Estimates, from a fitted model

Columns: ML-estimated modulus of elasticity [GPa]; ML-estimated highest phonon frequency [wavenumbers]; ML-estimated formation enthalpy [eV per atom]
Ag0.99Au0.01, 84, 170, 0.00
Nb2Ti3S3N2, 198, 550, -1.50
In0.86Sn0.14, 17.3, 110, -0.04
Cu6Si5, 152, 390, -0.05
V0.9Tb0.1C, 397, 770, -0.51
Al4ZnAs4S, 100, 430, -0.68
La15Sr3Ge17, 90, 200, -0.89
Rh2Ca5, 42.8, 210, -0.31
Ni3Au, 173, 260, 0.00
HfV2O5.95S1.05, 78, 1000, -2.57
Ni2Pr3K3N6O11, 69, 1400, -1.54
AlTeMo, 88, 420, -0.34
NbSi, 296, 460, -0.64